Estimates, from a fitted model

Columns: ML-estimated bulk modulus [GPa]; ML-estimated thermal conductivity λ [W m⁻¹ K⁻¹]; ML-estimated T_m [K]
BaOs3Se7 63, 1.58, 1426
Tl4Se5O12 27, 1.01, 672
ytterbium disilicide (YbSi2) [P6222] 90, 18.3, 1606
Sc0.9Zr0.4F3.1 75, 2.89, 1365
HoAl2Ni2C [I4/mmm] 140, 21.2, 1764
K0.9Mg0.1 4.0, 46.0, 369
GdGeRu2C 160, 11.5, 1847
CaCuO3 120, 4.59, 1352
KAlS2 27, 2.34, 1266
Bi2Si2O7 72, 2.25, 1301
OsBr2 26, 5.7, 887
Nb3Zn0.864In0.036 [Pm-3n] 180, 12.5, 1780
CdC2(ClN)2 14, 1.45, 468
Ca0.96Sr0.04CO3 70, 1.85, 1331
Ca3CoCrO6 140, 2.09, 1897
KBaScSi2O7 80, 2.00, 1833